Estimates for ideal, clean interfaces

{"formula": "NbSe2(0001) on a ZnSe2(110) substrate", "xc": "surrogate r2SCAN+rVV10", "remark": "this method failed a lab check: work of separation", "interfacial work of separation [J/m²]": 0.3}